Compound, Space group, Functional, Remark, Result
Pm-3m MgPd(111) on P212121 BaGeO3(001), -, ML-r2SCAN+rVV10, this method failed a lab check, work of separation 0.92 J/m²
CCo₄O₄, "Cmc2₁, #36", ML-r²SCAN, -, mean linear thermal expansion at 300 K 4.3 ppm/K
B₃Ba₂Ru₄Si, "P4̄m2, #115", ML-r²SCAN, -, bulk modulus 91 GPa
CsZr2Cl9, P2/c, ML-r2SCAN+rVV10, -, formation energy -2.25 eV per atom
Ag₃S₂Se₃TaZn, "R3m, #160", ML-HSE, -, electronic permittivity 5.13
Ca3Mg3PtCuGe, P-6, ML-r²SCAN, -, predicted band gap 0.00 eV
La₂Ni₃/AlGaN₂(0001̄) contact, -, ML-r2SCAN with HSE06 band edges, this method failed a lab check, electron barrier 2.09 eV
BaK₂Nb₃O₉, "P3̄m1, #164", ML-r²SCAN, -, bulk modulus 187 GPa